Surrogate-model predictions for real and hypothetical materials (not first-principles results)

ML-r²SCAN predicts that In$_2$Al$_4$NiBa$_2$ (I4/mmm) has a bulk elastic modulus of 41.9 GPa.

ML-HSE gives HgK$_2$GeSe$_4$ (I$\bar{4}$2m) a clamped-ion dielectric permittivity ε(∞) of 5.50.